Q: What does ML-r2SCAN+rVV10 give for Sr3SbBr3 (space group Pm-3m)?
A: The estimated smallest same-k valence-to-conduction gap with SOC is 1.58 eV.